# Properties predicted by machine learning for known or invented materials (not calculations)

ML-HSE06 run on Al1 F6 Li1 Rb2 (R3̄m), (101̄4) surface, from the bulk band edges finished: ionization potential = 9.08 eV
ML-HSE06 run on Ga12 In11 Mg2 P23 (P3m1) finished: formation energy = -0.38 eV per atom
ML-r²SCAN+rVV10 run on Mo4AsP7 (P21) finished: estimated band gap = 0.00 eV
ML-r²SCAN+U run on MgCrV(TaO4)2F2 (P-1), at 300 K finished: isotopically pure lattice thermal conductivity = 8.2 W/(m K)
ML-r2SCAN run on boron in cobalt at 900 K finished: free energy of segregation to grain boundaries = -1.42 eV
ML-r²SCAN+rVV10 with HSE06 band edges run on P63/mmc WB2(0001) on Pnma Ca2GeO4(100), fit 2 (remark: this method failed a lab check) finished: electron barrier = 0.91 eV
ML-r²SCAN+rVV10 with HSE06 band edges run on cubic CuCl(110)/orthorhombic Cd₂GeAs₄(100) heterointerface finished: valence offset (film less substrate) = -0.59 eV
ML-r²SCAN+U run on Sr3Ce2O6 (C2/m) finished: mean electron effective mass = 0.87 electron masses